Task: estimate the ML-r2SCAN result for Mn2Ga7BPd6Rh3 (space group No. 166).
Answer: spin polarization at the Fermi level -6 %